Machine-learning estimates for known or invented materials (not first-principles results).

Ba (110) deposited on SrMoO4 (001) (scheelite structure); ML-r²SCAN+rVV10 with HSE06 band edges; electron injection barrier 0.37 eV
Sb (0001) deposited on TiO2 (001) (anatase structure); ML-r²SCAN+rVV10 with HSE06 band edges; electron injection barrier 0.25 eV
Ni (111) deposited on CaCO3 (10−14) (calcite structure); ML-r²SCAN+rVV10 with HSE06 band edges; electron injection barrier 3.71 eV
Pt3Sn (111) deposited on Y2Si2O7 (111) (thortveitite structure); ML-r²SCAN+rVV10 with HSE06 band edges; electron injection barrier 3.15 eV